Estimated by a model fitted to DFT

Within ML-estimated r2SCAN+rVV10, MnAl (201) (P4/mmm) on top of TbAs (100) (Fm$\bar{3}$m) is found to have an interfacial work of separation of 1.98 J/m². RbSmSe$_{2}$ (10$\bar{1}$4) (R$\bar{3}$m) on top of RbDyO$_{2}$ (10$\bar{1}$4) (R$\bar{3}$m) was studied in ML-estimated r2SCAN+rVV10, where its interfacial work of separation equals 0.62 J/m². Within ML-estimated r2SCAN+rVV10, CoPt (001) (P4/mmm) on top of Cs$_{2}$S (101) (Pnma) (remark: this method failed a lab check: work of separation) is found to have an interfacial work of separation of 0.57 J/m². LuIr$_{2}$ (111) (Fd$\bar{3}$m) on top of YPt$_{2}$ (111) (Fd$\bar{3}$m) was studied in ML-estimated r2SCAN+rVV10, where its interfacial work of separation equals 5.1 J/m². Within ML-estimated r2SCAN+rVV10, MgV$_{2}$O$_{6}$ (10$\bar{1}$) (C2/m) on top of In$_{2}$Ge$_{2}$O$_{7}$ (010) (C2/m) is found to have an interfacial work of separation of 0.8 J/m². Within ML-estimated r2SCAN+rVV10, LiZnN (110) (F$\bar{4}$3m) on top of MgV$_{2}$O$_{6}$ (001) (C2/m) is found to have an interfacial work of separation of 1.51 J/m². Cu (110) (Fm$\bar{3}$m) on top of Y$_{5}$Ge$_{3}$ (10$\bar{1}$0) (P6$_{3}$/mcm) was studied in ML-estimated r2SCAN+rVV10, where its interfacial work of separation equals 3.01 J/m². Ag (111) (Fm$\bar{3}$m) on top of Pt$_{2}$Si$_{3}$ (10$\bar{1}$0) (P6$_{3}$/mmc) was studied in ML-estimated r2SCAN+rVV10, where its interfacial work of separation equals 1.92 J/m². R-3c InBO3(10-14) on Pca21 HfO2(100) was studied in ML-estimated r2SCAN+rVV10, where its interfacial work of separation equals 1.38 J/m². Within ML-estimated r2SCAN+rVV10, Rb$_{2}$O (110) (Fm$\bar{3}$m) on top of BaTe (100) (Fm$\bar{3}$m) is found to have an interfacial work of separation of 0.58 J/m². TaAs$_{2}$ (20$\bar{1}$) (C2/m) on top of SrMoO$_{4}$ (101) (I4$_{1}$/a) was studied in ML-estimated r2SCAN+rVV10 (remark: this method failed a lab check: work of separation), where its interfacial work of separation equals 0.53 J/m². Within ML-estimated r2SCAN+rVV10, the Cu$_{3}$Au (111)/Sn-terminated orthorhombic perovskite-type CaSnO$_{3}$ (010) interface (remark: this method failed a lab check: a work of adhesion's change between two substrates) is found to have an interfacial work of separation of 1.44 J/m². Within ML-estimated r2SCAN+rVV10, Nb$_{2}$B$_{3}$ (010) (Cmcm) on top of As$_{2}$Te$_{3}$ (001) (C2/m) (remark: this method failed a lab check: work of separation) is found to have an interfacial work of separation of 2.91 J/m². the Sr (001)/TaN (001) (rock salt type) interface was studied in ML-estimated r2SCAN+rVV10 (remark: this method has passed no lab check, and failed one on pairs that react), where its interfacial work of separation equals 1.27 J/m². Within ML-estimated r2SCAN+rVV10, Ta(110) on Nb2C(01−12) (anti-CdI2 structure) (remark: this method has passed no lab check, and failed one on pairs that react) is found to have an interfacial work of separation of 3.95 J/m². Within ML-estimated r2SCAN+rVV10, GaP (110) (F$\bar{4}$3m) on top of ZnSnP$_{2}$ (100) (I$\bar{4}$2d) is found to have an interfacial work of separation of 0.85 J/m². Within ML-estimated r2SCAN+rVV10, Mo$_{2}$GaC (10$\bar{1}$2) (P6$_{3}$/mmc) on top of ThP (100) (Fm$\bar{3}$m) is found to have an interfacial work of separation of 2.11 J/m². Within ML-estimated r2SCAN+rVV10, Pb (100) (Fm$\bar{3}$m) on top of CuSe$_{2}$ (101) (Pnnm) is found to have an interfacial work of separation of 0.72 J/m². Within ML-estimated r2SCAN+rVV10, I-42d CuBS2(101) on I41/a CaWO4(001) is found to have an interfacial work of separation of 0.54 J/m². Pbcn Rh2S3(001) on F-43m AlSb(110) was studied in ML-estimated r2SCAN+rVV10, where its interfacial work of separation equals 1.68 J/m². NiAl(110) on NiSi(011) (MnP structure) was studied in ML-estimated r2SCAN+rVV10 (remark: this method has passed no lab check, and failed one on pairs that react), where its interfacial work of separation equals 2.96 J/m². Within ML-estimated r2SCAN+rVV10, NbIr (110) (P4/mmm) on top of Fe$_{3}$Al$_{2}$Si$_{4}$ (010) (Cmcm) is found to have an interfacial work of separation of 4.2 J/m². Within ML-estimated r2SCAN+rVV10, Hf$_{5}$Te$_{4}$ (110) (I4/m) on top of TiS$_{2}$ (0001) (P$\bar{3}$m1) (remark: this method failed a lab check: work of separation) is found to have an interfacial work of separation of 1.1 J/m². Within ML-estimated r2SCAN+rVV10, P-3m1 Ni2In3(10-10) on Fm-3m Ca(111) is found to have an interfacial work of separation of 2.06 J/m². Within ML-estimated r2SCAN+rVV10, P63/mmc V2AlC(0001) on I4/mmm Ca4Bi2O(001) (remark: this method failed a lab check: work of separation) is found to have an interfacial work of separation of 1.58 J/m². Within ML-estimated r2SCAN+rVV10, LaZn (110) (Pm$\bar{3}$m) on top of ZrS (001) (P4/nmm) is found to have an interfacial work of separation of 1.26 J/m². Within ML-estimated r2SCAN+rVV10, LiPd (10$\bar{1}$0) (P$\bar{6}$m2) on top of CuInO$_{2}$ (11$\bar{2}$0) (R$\bar{3}$m) (remark: this method failed a lab check: work of separation) is found to have an interfacial work of separation of 1.94 J/m². Within ML-estimated r2SCAN+rVV10, LaPt$_{2}$ (100) (Fd$\bar{3}$m) on top of HfO$_{2}$ (001) (P4$_{2}$/nmc) (remark: this method failed a lab check: work of separation) is found to have an interfacial work of separation of 1.59 J/m². V$_{2}$GaC (0001) (P6$_{3}$/mmc) on top of TaN (10$\bar{1}$1) (P$\bar{6}$2m) was studied in ML-estimated r2SCAN+rVV10, where its interfacial work of separation equals 4.36 J/m². In (110) (I4/mmm) on top of Ta (100) (Im$\bar{3}$m) was studied in ML-estimated r2SCAN+rVV10, where its interfacial work of separation equals 3.03 J/m². Co (100) (Fm$\bar{3}$m) on top of KAgO (101) (I4/mmm) was studied in ML-estimated r2SCAN+rVV10 (remark: this method failed a lab check: work of separation), where its interfacial work of separation equals 1.06 J/m². LaMg$_{2}$ (111) (Fd$\bar{3}$m) on top of Ta$_{2}$C (01$\bar{1}$1) (P$\bar{3}$m1) was studied in ML-estimated r2SCAN+rVV10, where its interfacial work of separation equals 2.63 J/m².